compound	space group	system	theory	remark	result
amorphous Co60Ta12B18Fe10	-	-	ML-r²SCAN	a learned potential made the glass	formation energy per atom (E_form) 0.0 eV atom⁻¹
Sr3Ta7Co7Si2	P21	neutral vacancy on the Ta sublattice, Ta-rich conditions	ML-r²SCAN	-	ΔEf 2.7 eV
CsSc10Te12	P21/m	-	ML-HSE06	-	estimated energy gap 0.0 eV
GeS2	I41/acd	Br on S's site	ML-HSE06	further charges may be stable	(1-/0) CTL above the VBM 2.2 eV
Lu2Si2O7/monolayer MoS2 gate stack	-	-	ML-r2SCAN with hybrid band edges	a learned potential made the glass; this method failed a lab check	conduction-band offset (insulator minus the semiconductor) 2.8 eV
Bi2Te2Se	R-3m	Rh atom occupying a Bi lattice site	ML-DD-RSH-CAM	further charges may be stable	(1-/0) CTL above the VBM 0.3 eV
Sr3NiB8S8O8	P-1	-	ML-r²SCAN	-	optical dielectric constant 3.8
ScPd2Ga/ZnTe (001)	-	-	ML-r²SCAN	-	γ_int 0.3 J/m^2